| formula | space group | method | remark | result |
|---|---|---|---|---|
| amorphous Ge59Ti25Co16 oxide | - | ML-r2SCAN+rVV10 | a learned potential made the glass | Young's modulus 61 GPa |
| Ti₂Si₁₇C₁₉ | P3m1 | ML-DD-r2SCANH with spin-orbit coupling | - | predicted band gap E_g 2.12 eV |